# Surrogate-model predictions for possibly hypothetical materials (not calculations)

Crystal & Symmetry & Method & Result \\
\hline
Am₁₄Nb₉Al₆O₄₈ & C2 & ML-DFT-r2SCAN & density 8.6 g/cm³ \\
Hf₆P₂B & C2 & ML-DFT-r2SCAN & states at Fermi level with spin-orbit coupling 0.33 per eV per atom \\